Approximate values: calculated results with some random noise added.

Approximate DFT-r2SCAN | Se substituting for As at the In₀.₂₅Ga₀.₇₅As/GaAs(001) heterointerface (areal density 1.56 × 10¹⁴ cm⁻²) | partitioning energy (bulk In₀.₂₅Ga₀.₇₅As minus bulk GaAs) | about -0.3 eV
Property: E_c(β-Al₀.₂₅In₀.₂₅Ga₁.₅O₃) - E_c(β-AlGaO₃); system: β-AlGaO3/β-Al0.25In0.25Ga1.5O3 on β-Ga2O3(−201); approximate dielectric-dependent hybrid + spin-orbit coupling value: about -0.54 eV.
Entry for Al on C's site next to Al on C's site in C (Fd-3m): approximate DFT-HSE06 pair binding energy for neutral defects (positive = bound) = 3.2 eV.
The value we adopt for the approximate r2SCAN+rVV10 with HSE06 band edges E_v(In₂Se₃-tet) - E_v(PtSeS) of the PtSeS/In2Se3-tet vdW heterojunction (remark: this method failed a lab check: barrier for holes) is about 1.08 eV.
The table lists the approximate r2SCAN+rVV10 with HSE06 band edges E_c(TiO₂) - E_c(Ge₂Sb₂Te₅) for the TiO₂(101) [I4₁/amd]/trigonal Ge₂Sb₂Te₅(0001) interface as -0.52 eV.
